Estimated by a model fitted to DFT

[ML-estimated HSE06] 4H-SiC, In substituting for C paired with Ru substituting for C: defect-pair binding energy for In_C(-1) + Ru_C(0) → In_C–Ru_C(-1) = 0.47 eV
[ML-estimated HSE06] wurtzite AlN [P63mc], B on Al's site next to interstitial Cl: binding energy when E_F lies at mid-gap = 1.33 eV
[surrogate HSE06] monoclinic ZrO2, Lu on Zr's site next to Mg on Zr's site: association energy for Lu_Zr(-1) + Mg_Zr(0) → Lu_Zr–Mg_Zr(-1) = 0.4 eV
[ML-HSE06] HfO2 [Pca21], As on the O site paired with a Zr_Hf substitution: neutral complex dissociation energy = 0.06 eV